Surrogate-model predictions

estimated hybrid DFT (HSE06) run on monoclinic HfO2 (space group P21/c), Ti on Hf's site next to interstitial H (remark: shallow levels aren't counted) finished: (-2/0) thermodynamic transition level above the valence band edge = 4.39 eV
ML-estimated hybrid DFT (HSE06) run on SiC (space group P63mc), O migration by the interstitial mechanism, 4H, charge +2 finished: migration barrier = 3.25 eV
ML-predicted hybrid DFT (HSE06) run on m-zirconium oxide, complex formed by a Sr-on-Zr substitution and a W-on-Zr substitution finished: complex binding energy (energy released on pairing) for Sr_Zr⁰ + W_Zr⁺² + h⁺ → (Sr_Zr-W_Zr)⁺³ = 0.42 eV
surrogate hybrid DFT (HSE06) run on ordered Hf0.5Zr0.5O2 (space group Pc, monoclinic), complex formed by a B-on-Hf substitution and a W-on-Hf substitution, chemically ordered alloy finished: complex binding energy (energy released on pairing) for B_Hf⁻¹ + W_Hf⁺¹ → (B_Hf-W_Hf)⁰ = 0.6 eV
estimated hybrid DFT (HSE06) run on α-aluminium oxide (space group R-3c, rhombohedral), complex formed by a Na-on-Al substitution and a P-on-O substitution finished: complex binding energy (energy released on pairing) for neutral pair from neutral constituents = 4.73 eV